Crystal, Space group, System, Functional, Remark, Result
RbSnO4, "C2/c, #15", -, ML-r2SCAN, -, density 4.04 g/cm³
Na3CuN, Cmcm, -, ML-r2SCAN, -, interband ε2 (1.25 eV) 3.65
Ca2ZnGe2O7, "P-421m, #113", -, ML-r2SCAN and HSE06, -, strongest infrared line's intensity 1120 km/mol
LiPuSnO6, "P21/c, #14", -, ML-r2SCAN, -, estimated least direct gap 1.62 eV
beta-Sb2O3, -, "F replacing O (F_O), in the growth limit that most favours this defect", ML-r2SCAN with HSE06 band edges, further charges may be stable, formation energy with Fermi level at valence band top (charge 0) 1.19 eV
BaLa2SnTe2, "C2/c, #15", -, ML-r2SCAN, -, absorption of a small sphere in water (400 to 700 nm) 12.8 μm²/μm³
MgZn2B6F24, "C2, #5", (001) surface plane, ML-r2SCAN, -, filled surface states above valence top 0.522 eV
VIrPdAu6, "P6/mmm, #191", -, ML-r2SCAN, -, reflectance (dip in reflectance) 55.8 %
Mn10Al2As10Ru3, "P2/m, #10", -, ML-r2SCAN, -, cohesive energy with spin-orbit coupling 3.82 eV/atom
CsTlSbF5, "Cmcm, #63", -, ML-r2SCAN shifted to the HSE06 gap, -, refractive index at 589 nm (along c) 1.70
La2YCoS6, "P21/c, #14", -, ML-r2SCAN, -, estimated least direct gap slope with log volume -0.52 eV
LuMo2SbO9, "C2/c, #15", -, ML-r2SCAN, -, formation energy with spin-orbit coupling -2.41 eV/atom
C13H9I2N5O2La, P-1, -, ML-r2SCAN+rVV10, -, distance to the next conduction band 0.20 eV
Zr6CuTe2, "P-62m, #189", -, ML-r2SCAN, -, spin polarisation at Fermi level 1 %
Pd8AgZn2, C2/m, -, ML-r2SCAN, -, interband ε2 (5 eV) 5.15
Cs3TlSnSe4, "P-43n, #218", -, ML-r2SCAN+rVV10, -, Young's modulus 17.7 GPa